Estimated by a model fitted to DFT

* monoclinic HfO2 in P21/c, interstitial Co next to interstitial F: ML-predicted HSE06 (remark: shallow levels aren't counted) (1-/2-) CTL below the CBM 0.46 eV